{"formula": "hexagonal Hf2Si6Se7", "sg": "P-6m2", "xc": "ML-r2SCAN+D4", "G-modulus [GPa]": 22.0}
{"formula": "Sc2BiAs2IrS3", "sg": "Pbca", "case": "(100) surface", "xc": "ML-r2SCAN+rVV10", "IP [eV]": 4.74}
{"formula": "orthorhombic praseodymium aluminate", "sg": "Pnma", "case": "(001) slab, from the bulk band edges", "xc": "ML-r2SCAN", "remark": "4f levels left out", "IP [eV]": 6.77}
{"formula": "Rh(111)/SiC(110) (zinc blende type) stack", "xc": "ML-r2SCAN+rVV10 with HSE06 band edges", "barrier height Φ_Bn [eV]": 0.90}
{"formula": "orthorhombic LaSnSb", "sg": "Cmcm", "xc": "ML-r2SCAN", "G-modulus [GPa]": 36.9}
{"formula": "Fd-3m C(100) with a P-3m1 CaMg2N2(0001) overlayer", "xc": "ML-r2SCAN+rVV10 with HSE06 band edges", "valence band offset (film relative to the substrate) [eV]": 0.54}
{"formula": "tetragonal Pd5Ag2Bi", "sg": "I4/mmm", "xc": "ML-r2SCAN", "incompressibility [GPa]": 144}
{"formula": "tetragonal lead nickel vanadate", "sg": "I4_1cd", "xc": "ML-r2SCAN+U", "electron effective mass [m₀]": 7.6}
{"formula": "RhAl2", "sg": "P63/mmc", "case": "(10-10) surface", "xc": "ML-r2SCAN+rVV10", "workfunction [eV]": 4.37}
{"formula": "Al2Y12As7", "sg": "P-6", "xc": "ML-r2SCAN", "plasma frequency [eV]": 1.59}
{"formula": "InAs/GaAs heterostructure on a (001) GaAs substrate", "xc": "ML-HSE06 with spin–orbit coupling", "remark": "this method failed a lab check", "valence band offset (first layer relative to the second layer) [eV]": 0.36}
{"formula": "β-Al0.75In0.5Ga0.75O3/β-Ga1.75In0.25O3 heterostructure on a (−201) β-Al0.25Ga1.75O3 substrate", "xc": "an ML model of a dielectric-dependent hybrid with spin–orbit coupling", "remark": "this method failed a lab check", "valence band offset (first layer relative to the second layer) [eV]": 0.16}